Estimates for ideal, clean interfaces

surrogate r2SCAN+rVV10 gives tetragonal MoO$_{2}$(001) deposited on tetragonal HfH$_{2}$(101) an ideal work of separation (W$_{sep}$) of 2.22 J m⁻². surrogate r2SCAN+rVV10 predicts that orthorhombic RuB$_{2}$(001) deposited on tetragonal CuGaSe$_{2}$(101) (remark: this method failed a lab check: work of separation) has an ideal work of separation (W$_{sep}$) of 1.99 J m⁻². surrogate r2SCAN+rVV10 gives Sn(100) on Mo2C(111) (ζ-Fe2N structure) (remark: this method has passed no lab check, and failed one on pairs that react) a separation work of 2.55 J m⁻². surrogate r2SCAN+rVV10 gives orthorhombic TlI(001) deposited on tetragonal AuI(001) an ideal work of separation (W$_{sep}$) of 0.21 J m⁻².